These calculated values have been blurred a little, so none is exact.

Estimated ΔE_m ([0 0 1] direction) for K migration by the interstitial mechanism in GeO2 (P42/mnm, rutile, charge +1) (approximate HSE06): about 0.2 eV.
The ΔE_m for migration in the (0 0 1) plane for interstitial Si (Si_i) diffusion in ZnO (zinc monoxide) (net charge +4), according to approximate r²SCAN, is about 2.57 eV.
Based on approximate HSE06, the ΔE_m ([0 0 1] direction) for interstitial He (He_i) diffusion in orthorhombic disilicon dinitride oxide (net charge 0) is estimated at 0.15 eV.
Turning to interstitial Be (Be_i) diffusion in bulk 2H-tungsten(IV) selenide (doubly positive), the approximate HSE06 ΔE_m for migration in the (0 0 1) plane amounts to 0.81 eV.
If approximate HSE06 is used for interstitial H (H_i) diffusion in zinc-blende boron monoarsenide (singly negative), the resulting 3D migration energy barrier E_m is about 1.3 eV.
With the approximate r²SCAN functional, the ΔE_m ([0 0 1] direction) for interstitial Cr (Cr_i) diffusion in orthorhombic disilicon dinitride oxide (doubly positive, unpaired electrons: 4) works out to 0.19 eV.
Using approximate r²SCAN, we find that the 3D migration energy barrier E_m for vacancy-mediated Ge diffusion on the W sublattice in W (wolfram) is about 2.5 eV.
Approximate r²SCAN | interstitial Pt (Pt_i) diffusion in rhombohedral lanthanum aluminium oxide (doubly positive) | 3D migration energy barrier E_m | about 4.15 eV
Here the 3D migration energy barrier E_m for vacancy-mediated Ag diffusion on the Ta sublattice in rock-salt tantalum(IV) carbide (remark: The lowest form has the vacancy as far from the guest as the definition allows, so they may repel, and be kept together only by the definition) is given by approximate r²SCAN as 5.6 eV.
Turning to interstitial Co (Co_i) diffusion in GaN (gallium mononitride) (singly positive, unpaired electrons: 2), the approximate HSE06 ΔE_m for migration in the (0 0 1) plane amounts to 1.6 eV.
For Na migration by the interstitial mechanism in In2O3 (Ia-3, bixbyite, charge +1), the 3D migration energy barrier E_m at the approximate HSE06 level of theory is about 1.08 eV.
Next is Cl migration by the vacancy mechanism in LiTaO3 (R3c, rhombohedral, on O's site, paired with a vacancy of O, charge +3) (remark: The guest and the vacancy have formal charges of one sign, so they may repel, and be kept together only by the definition), where approximate r²SCAN puts the ΔE_m for migration in the (0 0 1) plane at 1.69 eV.
Note that the approximate r²SCAN ΔE_m ([0 0 1] direction) for interstitial Cl (Cl_i) diffusion in rutile tin(IV) oxide (singly negative) is 0.71 eV.
System: vacancy-mediated S diffusion on the O sublattice in zircon-type hafnium(IV) silicate (doubly positive); functional: approximate HSE06; 3D migration energy barrier E_m: 2.79 eV.
